Surrogate-model predictions for possibly hypothetical materials (not calculations):

When AlSn3O10 [No. 1] is calculated with ML-r2SCAN+U+rVV10, the Poisson ratio is 0.29.